Within ML-HSE06, HfSi2O6 (C2) (remark: without LO-TO splitting) is found to have a top zone-centre optical mode of 1130 cm^-1.
Ba3Ni4 intermetallic (P42/mnm) was studied in ML-r²SCAN (remark: without LO-TO splitting), where its top zone-centre optical mode equals 254 cm^-1.
Within ML-HSE06, TiPt2O6 (Aea2) (remark: without LO-TO splitting) is found to have a top zone-centre optical mode of 769 cm^-1.
Within ML-r²SCAN, MgTiRhGa (F-43m) (remark: without LO-TO splitting) is found to have a top zone-centre optical mode of 318 cm^-1.
Dy4Cr4TeSe3O24 (P-31c) was studied in ML-r²SCAN (remark: without LO-TO splitting), where its top zone-centre optical mode equals 817 cm^-1.
Within ML-r²SCAN, Rb2KZrOF5 (Pm) (remark: without LO-TO splitting) is found to have a top zone-centre optical mode of 722 cm^-1.
Within ML-r²SCAN, AcGeAsO2 (Cmcm) (remark: without LO-TO splitting) is found to have a top zone-centre optical mode of 640 cm^-1.
Ga4CoSb5 (R3m) was studied in ML-r2SCAN+rVV10 (remark: without LO-TO splitting), where its top zone-centre optical mode equals 252 cm^-1.
Within ML-r²SCAN, AgNb2O6 (silver niobium oxide) (Pbcn) (remark: without LO-TO splitting) is found to have a top zone-centre optical mode of 855 cm^-1.
Mg4HgS5 (P3m1) was studied in ML-r²SCAN (remark: without LO-TO splitting), where its top zone-centre optical mode equals 407 cm^-1.
Within ML-r2SCANh, PbMg7Cd8O16 (lead magnesium cadmium oxide) (C2/m) (remark: without LO-TO splitting) is found to have a top zone-centre optical mode of 552 cm^-1.
Within ML-r²SCAN, Ba2CaZn3O6 (barium calcium zinc oxide) (P2/m) (remark: without LO-TO splitting) is found to have a top zone-centre optical mode of 627 cm^-1.